Machine-learning estimates for known or invented materials (not first-principles results).

When MgEr on GaP(001) is calculated with ML-r2SCAN with HSE06 band edges (remark: this method failed a lab check; 4f levels left out), the Schottky barrier Φn is 0.8 eV.

When the terbium silver silicide TbAgSi (space group P-62m, hexagonal) is calculated with ML-DFT-HSE06 (remark: 4f levels left out), the predicted energy band gap is 0.0 eV.

We ran an ML model of a dielectric-dependent hybrid+SOC on β-AlIn0.25Ga0.75O3/β-Al0.5In0.25Ga1.25O3 on β-In0.25Ga1.75O3(−201) (remark: this method failed a lab check) and found that its hole barrier from β-AlIn0.25Ga0.75O3 into β-Al0.5In0.25Ga1.25O3 is -0.2 eV.

When Tb2P2SiAs (space group Pmma, orthorhombic) is calculated with ML-DFT-r2SCAN (remark: 4f levels left out), the predicted energy band gap is 0.0 eV.

We ran ML-HSE06+SOC on the InGaAs (In fraction 0.0625)/GaAs interface, (001) orientation, at the in-plane lattice constant of InP (remark: this method failed a lab check) and found that its electron barrier from In0.0625Ga0.9375As into GaAs is 0.1 eV.

We ran ML-DFT-r2SCAN on CaY15In15SiO48 (space group P1) and found that its E_f is -2.8 eV atom⁻¹.

We ran ML-DFT-r2SCAN on intermetallic BaCa2Zn3 (space group P4/mmm, tetragonal) and found that its E_f is -0.2 eV atom⁻¹.

When the GaAsSb (Sb fraction 0.5)/MgSe interface, (001) orientation, at the in-plane lattice constant of CdSe is calculated with ML-HSE06+SOC (remark: this method failed a lab check), the hole barrier from GaAs0.5Sb0.5 into MgSe is 2.1 eV.

We ran ML-DFT-r2SCAN on an Ag3Pd/a-SiO2 stack (remark: a learned potential made the glass) and found that its work of separation W_sep without relaxation is 0.2 J/m^2.

We ran ML-r2SCAN+rVV10 on the (100) surface plane of GeC6As2H18Cl4 (space group P21/c, monoclinic) and found that its ionization potential is 6.3 eV.

We ran ML-DFT-r2SCAN on the (111) surface plane of MgP2O4 (space group Fd-3m, cubic) and found that its surface energy is 0.3 J/m^2.

We ran ML-DFT-r2SCAN on GaAgGeO4 (space group I-4, tetragonal) (T = 300 K) and found that its isotopically pure lattice thermal conductivity is 2.5 W m⁻¹ K⁻¹.

We ran ML-DFT-r2SCAN on a Sr3Rh/a-ZrO2 stack (remark: a learned potential made the glass; this method failed a lab check) and found that its effective work function of the metal on the dielectric is 3.5 eV.

We ran ML-DFT-r2SCAN on a Sc3Nb/a-HfO2 stack, with 2 interfacial O atoms per nm² (remark: a learned potential made the glass; this method failed a lab check) and found that its effective work function of the metal on the dielectric is 3.4 eV.

When a film of ThP(100) on tetragonal HfO2(001), coincidence cell 2 is calculated with ML-r2SCAN+rVV10 with HSE06 band edges (remark: this method failed a lab check), the Schottky barrier Φn is 1.2 eV.

We ran ML-DFT-r2SCAN on the point defect V(Y)⁰ in Y2Mo3O12 (yttrium molybdate) (space group R-3c, rhombohedral) (Y-rich chemical potentials) and found that its ΔEf is 15.3 eV.

When intermetallic Ca2Au2Pd (space group P42/mnm, tetragonal) is calculated with ML-DFT-r2SCAN, the predicted energy band gap is 0.0 eV.

When the chromium titanium oxide Cr2Ti2O7 (space group P-1, triclinic) is calculated with ML-r2SCAN+U, the shear modulus G is 99 GPa.

When Mo2Tl5S4Cl9 (space group Immm, orthorhombic) is calculated with ML-DFT-HSE06, the predicted energy band gap is 2.4 eV.

When the (11-1) surface of ZnGa2VPd6 (space group C2/c) is calculated with ML-r2SCAN+U, the surface energy is 1.5 J/m^2.

When the point defect N(O) in lanthanum iron oxide La4Fe2O9 (space group P21/c, monoclinic) is calculated with ML-DFT-HSE06 (remark: further charges may be stable), the (-/0) acceptor level above the valence band is 1.9 eV.

We ran ML-DFT-r2SCAN on amorphous molybdenum-nickel-cobalt-silicon (58 at.% Mo, 22 at.% Ni, 10 at.% Co and 10 at.% Si) (remark: a learned potential made the glass; the modulus is about 15% above a fully relaxed glass's) and found that its Young's modulus E is 176 GPa.

When the point defect V(O)⁰ in yttrium gold oxide YAuO3 (space group Pbcm, orthorhombic) (O-rich chemical potentials) is calculated with ML-DFT-r2SCAN, the ΔEf is 2.4 eV.

We ran an ML model of a dielectric-dependent hybrid+SOC on PbSnO3/Sr0.5Pb0.5TiO3 on PbSnO3(001) (remark: this method failed a lab check) and found that its electron barrier from PbSnO3 into Sr0.5Pb0.5TiO3 is -0.1 eV.